Estimated by a model fitted to DFT

Q: What does surrogate r2SCAN+rVV10 give for an AuZn(110) (Pm-3m)/Cu2SiSe3(010) (Cc) stack (remark: this method failed a lab check: work of separation)?
A: The ideal work of separation is 1.1 J/m2.